Calculated results with some random noise added

orthorhombic Si$_2$N$_2$O [Cmc2$_1$, orthorhombic], hydrogen at an interstitial site adjacent to a vacancy on the silicon sublattice by approximate hybrid DFT (HSE06) (remark: v_Si–H_i(-3) may not be converged) → transition level above valence band (-2/-3) 3.36 eV
monoclinic HfO$_2$ [P2$_1$/c, monoclinic], native oxygen interstitial adjacent to a niobium dopant on a hafnium site by approximate hybrid DFT (HSE06) → binding energy (positive if they attract) (between neutral defects) 1.2 eV
orthorhombic YF$_3$ [Pnma, orthorhombic], Ga$_{\mathrm{i}}$ migration, charge state +1 by approximate DFT (r2SCAN) → migration barrier (along [0 1 0]) 0.7 eV
alpha-quartz SiO2 [P3221], Hf on Si's site next to Hf on Si's site by approximate hybrid DFT (HSE06) → binding energy (positive if they attract) (Hf_Si(0) + Hf_Si(0) → Hf_Si–Hf_Si(0)) 0.11 eV